Surrogate-model predictions

| formula | theory | remark | result |
|---|---|---|---|
| YPt2(110)/NbRuSb(110) interface | ML-estimated r²SCAN+rVV10 | this method failed a lab check: work of separation | work of separation per unit area 2.8 J m-2 |
| Pnma HfSi(210) on Pm-3m Ni3Si(100) | ML-estimated r²SCAN+rVV10 | - | work of separation per unit area 4.4 J m-2 |
| Pnma PbBr2(001) on R-3m RbLuSe2(11-20) | ML-estimated r²SCAN+rVV10 | - | work of separation per unit area 0.7 J m-2 |
| Nb5Se4(110)/BaO2(110) interface | ML-estimated r²SCAN+rVV10 | this method failed a lab check: work of separation | work of separation per unit area 1.6 J m-2 |
| PtTe(0001)/CoSn2(101) interface | ML-estimated r²SCAN+rVV10 | - | work of separation per unit area 0.7 J m-2 |
| Cu3Au(111)/K2O(111) interface | ML-estimated r²SCAN+rVV10 | this method failed a lab check: work of separation | work of separation per unit area 0.6 J m-2 |
| Pt3Si(11-1)/La2O2S(0001) interface | ML-estimated r²SCAN+rVV10 | this method failed a lab check: work of separation | work of separation per unit area 1.3 J m-2 |
| NbO(100)/NiAl(110) interface | ML-estimated r²SCAN+rVV10 | - | work of separation per unit area 3.3 J m-2 |
| Ni(100)/Fe3Al2Si4(010) interface | ML-estimated r²SCAN+rVV10 | - | work of separation per unit area 4.4 J m-2 |
| V(110)/ReB2(11−20) (rhenium diboride type) | ML-estimated r²SCAN+rVV10 | this method has passed no lab check, and failed one on pairs that react | interface separation energy 6.1 J m-2 |
| Ti5Se4(110)/Nb4N5(100) interface | ML-estimated r²SCAN+rVV10 | - | work of separation per unit area 1.7 J m-2 |
| BaBr2(001)/La2O2Te(102) interface | ML-estimated r²SCAN+rVV10 | - | work of separation per unit area 0.5 J m-2 |
| Ca(111)/Al-terminated Nb2AlC(0001) (211 MAX type) | ML-estimated r²SCAN+rVV10 | this method has passed no lab check, and failed one on pairs that react | interface separation energy 1.8 J m-2 |
| Mo3Ga(100)/RuAl(100) interface | ML-estimated r²SCAN+rVV10 | - | work of separation per unit area 5.9 J m-2 |
| CuAl2(101)/NiAl(110) interface | ML-estimated r²SCAN+rVV10 | - | work of separation per unit area 2.9 J m-2 |
| I-43d Y2C3(100) on Pm-3m BaNbO3(100) | ML-estimated r²SCAN+rVV10 | - | work of separation per unit area 2.1 J m-2 |